Calculated results with some random noise added

crystal; space group; system; theory; E_B (neutral) [eV]
HfO2; Pca21; C on O's site next to Ta on Hf's site; approximate HSE06; 2.46